Approximate values from a learned model for known or invented materials (not calculations).

V$_3$Pd on a F-terminated diamond(100) substrate
functional: ML-r2SCAN with HSE06 band edges
remark: this method failed a lab check
n-type barrier height: 0.66 eV

La$_3$Sn$_7$ on a GaN(000-1) substrate
functional: ML-r2SCAN with HSE06 band edges
remark: this method failed a lab check
n-type barrier height: 1.24 eV

NbIr on a GaN(10-10) substrate
functional: ML-r2SCAN with HSE06 band edges
remark: this method failed a lab check
n-type barrier height: 0.85 eV

Cu2As on AlGaN2(10-10)
functional: ML-r2SCAN with HSE06 band edges
remark: this method failed a lab check
n-type barrier height: 2.00 eV

NbGa3 on Ge(110)
functional: ML-r2SCAN with HSE06 band edges
remark: this method failed a lab check
n-type barrier height: 0.55 eV

BeCu on a N-terminated diamond(100) substrate
functional: ML-r2SCAN with HSE06 band edges
remark: this method failed a lab check
n-type barrier height: 3.34 eV

WB on an InAlP$_2$(001) substrate
functional: ML-r2SCAN with HSE06 band edges
remark: this method failed a lab check
n-type barrier height: 1.16 eV

K on a GaN(000-1) substrate
functional: ML-r2SCAN with HSE06 band edges
remark: this method failed a lab check
n-type barrier height: 2.65 eV

Sc$_5$Si$_3$ on a GaSb(110) substrate
functional: ML-r2SCAN with HSE06 band edges
remark: this method failed a lab check
n-type barrier height: 0.24 eV

Ta2B on AlN(0001)
functional: ML-r2SCAN with HSE06 band edges
remark: this method failed a lab check
n-type barrier height: 2.55 eV

PdGe on an AlN(000-1) substrate
functional: ML-r2SCAN with HSE06 band edges
remark: this method failed a lab check
n-type barrier height: 3.00 eV

ZrB$_2$ on a 4H-SiC(0001) substrate
functional: ML-r2SCAN with HSE06 band edges
remark: this method failed a lab check
n-type barrier height: 1.14 eV

CoSi$_2$ on a 4H-SiC(000-1) substrate
functional: ML-r2SCAN with HSE06 band edges
remark: this method failed a lab check
n-type barrier height: 1.34 eV

Pt$_5$Ga$_3$ on an AlGaN$_2$(0001) substrate
functional: ML-r2SCAN with HSE06 band edges
remark: this method failed a lab check
n-type barrier height: 2.06 eV

TiIr on an InP(100) substrate
functional: ML-r2SCAN with HSE06 band edges
remark: this method failed a lab check
n-type barrier height: 0.26 eV

Hf$_5$Ge$_3$ on a ZnO(000-1) substrate
functional: ML-r2SCAN with HSE06 band edges
remark: this method failed a lab check
n-type barrier height: 0.10 eV

Zr$_2$Ag on a ZnO(10-10) substrate
functional: ML-r2SCAN with HSE06 band edges
remark: this method failed a lab check
n-type barrier height: -0.28 eV

Fe$_5$Si$_3$ on a Si(100) substrate, with interfacial Pd
functional: ML-r2SCAN with HSE06 band edges
remark: this method failed a lab check
n-type barrier height: 0.64 eV

RhSn$_2$ on a GaN(000-1) substrate
functional: ML-r2SCAN with HSE06 band edges
remark: this method failed a lab check
n-type barrier height: 1.77 eV

Zr5Si3 on c-BN(001)
functional: ML-r2SCAN with HSE06 band edges
remark: this method failed a lab check
n-type barrier height: 3.13 eV

NiSb on a Si(110) substrate
functional: ML-r2SCAN with HSE06 band edges
remark: this method failed a lab check
n-type barrier height: 0.57 eV

PdBi$_2$ on a ZnO(000-1) substrate
functional: ML-r2SCAN with HSE06 band edges
remark: this method failed a lab check
n-type barrier height: 0.62 eV

ZrRh$_3$ on a CdZnTe$_2$(001) substrate
functional: ML-r2SCAN with HSE06 band edges
remark: this method failed a lab check
n-type barrier height: 0.76 eV

NbAl3 on O-terminated diamond(110)
functional: ML-r2SCAN with HSE06 band edges
remark: this method failed a lab check
n-type barrier height: 3.08 eV